Co6Ti7 (space group R-3m, #166) by ML-DFT (r2SCAN) => Poisson ratio (ν) 0.314
Ca2Ta6Ti4Al25Pd3 (space group I4mm) by ML-DFT (r2SCAN) => elastic stiffness C11 230 GPa
SbMgBO5 (space group P21/c, #14) by ML-DFT (r2SCAN) => vibrational free energy at 298 K 77 meV per atom
H2Ni2Sn2N (space group C2/m, #12) by ML-DFT (r2SCAN) => average interband dielectric loss factor ε″ over the 800–2500 nm band 26.2